Estimates for ideal, clean interfaces

{"compound": "bcc Cs(100) grown on hexagonal ZrNi3(0001)", "method": "ML-r2SCAN+rVV10", "work of separation [J/m²]": 1.08}
{"compound": "lithiophosphate-structured Li3PO4(110) covered by Al(001)", "method": "ML-r2SCAN+rVV10", "remark": "this method failed a lab check: a work of adhesion's change between two substrates", "work of separation [J/m²]": 0.36}
{"compound": "I4/mcm Hf2Si(101) on C2/m Sr2Ru3O10(100)", "method": "ML-r2SCAN+rVV10", "work of separation [J/m²]": 3.62}
{"compound": "β-MoTe2(001) grown on rhombohedral KErS2(10-14)", "method": "ML-r2SCAN+rVV10", "remark": "this method failed a lab check: work of separation", "work of separation [J/m²]": 0.32}
{"compound": "FeB-structured ZrSi(210) covered by Mo(110)", "method": "ML-r2SCAN+rVV10", "remark": "this method has passed no lab check, and failed one on pairs that react", "work of separation [J/m²]": 4.3}
{"compound": "tetragonal SnO2(110) grown on PuBr3-type DyCl3(010)", "method": "ML-r2SCAN+rVV10", "work of separation [J/m²]": 0.4}
{"compound": "orthorhombic Cu2SnTe3(121) grown on cubic Pd3Sn(111)", "method": "ML-r2SCAN+rVV10", "work of separation [J/m²]": 1.49}
{"compound": "P63/mmc Ru(0001) on P-6m2 NbN(10-11)", "method": "ML-r2SCAN+rVV10", "work of separation [J/m²]": 4.41}
{"compound": "P6/mmm ZrB2(0001) on F-43m ZnSe(111)A", "method": "ML-r2SCAN+rVV10", "remark": "this method failed a lab check: work of separation", "work of separation [J/m²]": 2.14}
{"compound": "fcc Cu(110) grown on cubic HfRu(110)", "method": "ML-r2SCAN+rVV10", "work of separation [J/m²]": 3.86}
{"compound": "hexagonal Ti(0001) grown on orthorhombic Co2Si(101)", "method": "ML-r2SCAN+rVV10", "work of separation [J/m²]": 5.47}
{"compound": "Ta-ended ε-Fe2N-structured Ta2N(10−11) covered by Ga(010)", "method": "ML-r2SCAN+rVV10", "remark": "this method has passed no lab check, and failed one on pairs that react", "work of separation [J/m²]": 3.83}